orthorhombic iron gallium boride (Fe6GaB2) (space group Cmmm, no. 65), neutral boron vacancy (V_B), B-rich limit by ML-r2SCAN => formation energy 1.4 eV
orthorhombic yttrium orthoaluminate, neutral yttrium vacancy (V_Y), Y-rich limit by ML-r2SCAN+U => formation energy 14.3 eV
orthorhombic Tc-Mn-Rh compound Tc5MnRh2 (space group Amm2, no. 38), neutral manganese vacancy (V_Mn), Mn-rich limit by ML-r2SCAN => formation energy 2.5 eV
hexagonal Cu3In3As12P2O4 (space group P63/mmc, no. 194), neutral copper vacancy (V_Cu), Cu-rich limit by ML-r2SCAN+rVV10 => formation energy 0.8 eV
orthorhombic Zr3SiO8 (space group Cmmm, no. 65), neutral oxygen vacancy (V_O), O-rich limit by ML-r2SCAN => formation energy 6.1 eV
trigonal zirconium lead carbide (Zr6Pb2C5) (space group P-3m1, no. 164), neutral carbon vacancy (V_C), C-rich limit by ML-r2SCAN => formation energy 2.0 eV
orthorhombic potassium rhodium protactinium sulfide (KRhPaS3) (space group Cmcm, no. 63), neutral sulfur vacancy (V_S), S-rich limit by ML-r2SCAN => formation energy 3.2 eV
trigonal silver hafnium sulfide (Ag2HfS2) (space group P-3, no. 147), neutral hafnium vacancy (V_Hf), Hf-rich limit by ML-r2SCAN+rVV10 => formation energy 3.2 eV
tetragonal Li2BaGeS4 (space group I-42m, no. 121), neutral sulfur vacancy (V_S), S-rich limit by ML-r2SCAN => formation energy 2.3 eV
monoclinic chromium titanium vanadium telluride (CrTiVTe4) (space group Cm, no. 8), neutral vanadium vacancy (Vac_V), V-rich limit by ML-r2SCAN => formation energy 0.8 eV
orthorhombic scandium zirconium nitride (ScZr3N4) (space group Cmmm, no. 65), neutral nitrogen vacancy (V_N), N-rich limit by ML-r2SCAN => formation energy 3.8 eV
tetragonal Ti-Ni compound TiNi3 (space group P-4m2, no. 115), neutral nickel vacancy (V_Ni), Ni-rich limit by ML-r2SCAN => formation energy 1.8 eV